| formula | theory | unrelaxed interfacial cleavage energy [J/m^2] |
|---|---|---|
| TiN(110)/PdSe2 monolayer contact | ML-r2SCAN+rVV10 | 2.72 |
| monolayer MoSSe (S side down) on AuAl2(111) | ML-r2SCAN+rVV10 | 0.76 |
| monolayer Bi2Se3 on Sc(0001) | ML-r2SCAN+rVV10 | 5.70 |
| NiAl(110)/HfSe2 monolayer contact | ML-r2SCAN+rVV10 | 0.50 |
| Mg(0001)/SnS2 monolayer contact | ML-r2SCAN+rVV10 | 7.94 |
| HfN(100)/HfSe2 monolayer contact | ML-r2SCAN+rVV10 | 1.63 |
| Cu(100)/HfS2 monolayer contact | ML-r2SCAN+rVV10 | 1.08 |
| Ru(11-20)/α-In2Se3 monolayer (tetrahedral In down) contact | ML-r2SCAN+rVV10 | 4.91 |
| NiTe2/WSSe monolayer (Se side down) contact | ML-r2SCAN+rVV10 | 0.30 |
| monolayer arsenene on MoSi2(110) | ML-r2SCAN+rVV10 | 1.36 |
| monolayer HfSe2 on Au(100) | ML-r2SCAN+rVV10 | 0.66 |
| Cu(110)/GeS monolayer contact | ML-r2SCAN+rVV10 | 1.72 |
| monolayer HfSe2 on Pt(111) | ML-r2SCAN+rVV10 | 1.07 |
| Ti2CCl2/MoSe2 monolayer contact | ML-r2SCAN+rVV10 | 0.29 |
| monolayer SnSe on Pd(100) | ML-r2SCAN+rVV10 | 2.52 |
| monolayer BiOI on Sc(0001) | ML-r2SCAN+rVV10 | 1.22 |